# Output of a DFT surrogate for materials that may not exist (not calculations)

Task: estimate the ML-r²SCAN result for Rh3Cr12MnSc3Y5 (space group F-43m).
Answer: bulk over shear modulus 1.9

Task: estimate the ML-r2SCAN+rVV10 result for Ca15PoS14 (space group Immm).
Answer: minimum lattice thermal conductivity 0.9 W/(m K)